- Cu6Na3Cs9As2P4 (space group R-3m): ML-r2SCAN predicted band gap 1.18 eV
- V2NpAgO8 (space group C2/m): ML-r2SCAN+U predicted band gap 1.15 eV